A fitted model's guesses (not calculations).

| crystal | space group | system | functional | remark | result |
|---|---|---|---|---|---|
| SbTe2 | R-3m, #166 | - | ML-r2SCAN+rVV10 | - | formation energy per atom 0.0 eV per atom |
| Al host with B solute at T = 550 K | - | - | ML-r²SCAN | - | grain-boundary segregation free energy ΔG_seg -0.8 eV |
| amorphous SiO2/HfO2 interface modified by an oxide layer of 50 at.% Ba and 50 at.% W on a cation basis | - | - | ML-r²SCAN | a learned potential made the glass; this method failed a lab check; the HfO2 is largely crystalline | shift in threshold voltage -0.82 V |
| NiSi2(110) contact to ML HfS2 | - | - | ML-r2SCAN+rVV10 | - | unrelaxed separation energy per unit area 0.4 J/m2 |
| cubic CsF(110)/orthorhombic YCuS2(001) | - | - | ML-r2SCAN+rVV10 with HSE06 band edges | - | VBM of the film relative to the substrate -2.7 eV |
| orthorhombic PdGe(101)/rhombohedral B6As(01-12) stack | - | - | ML-r2SCAN+rVV10 | this method failed a lab check | work of separation per unit area 2.6 J/m2 |
| monolayer antimonene on Ru(0001) | - | - | ML-r2SCAN+rVV10 | - | unrelaxed separation energy per unit area 1.9 J/m2 |
| RbHIBr | Cmc2_1, #36 | - | ML-HSE06 | - | predicted bandgap energy 4.9 eV |
| Na2Rb4S3 | P4/mmm, #123 | - | ML-r²SCAN | - | bulk modulus K 21 GPa |
| Pb(001) on top of orthorhombic perovskite-type LaScO3(010) | - | - | ML-r2SCAN+rVV10 with HSE06 band edges | - | n-type Schottky barrier 2.7 eV |
| junction between Al0.5Ga0.5P and GaAs0.9375Sb0.0625, coherently strained to (001)-oriented In0.125Ga0.875As | - | - | ML-HSE06 + spin-orbit coupling | this method failed a lab check | CBM of the second layer relative to the first layer 0.0 eV |
| Zn2MnWN4 | I-42m, #121 | - | ML-r²SCAN | - | predicted bandgap energy 1.3 eV |
| Ag | P6_3/mmc, #194 | dilute-limit Se incorporation | ML-r²SCAN | - | dissolution energy from the elemental solute 0.1 eV |
| Tl2InTe2P3SeS9 | P-1 | - | ML-r²SCAN | - | average electron effective mass 1.2 mₑ |
| junction between ZnO and Al0.1875Ga0.8125N, coherently strained to (10−10)-oriented GaN | - | - | ML-HSE06 + spin-orbit coupling | this method failed a lab check | CBM of the second layer relative to the first layer 0.5 eV |
| Ti16.8Ta9.8Zr5.1O68.3 glass | - | - | ML-r²SCAN | a learned potential made the glass | static relative permittivity ε_r 25 |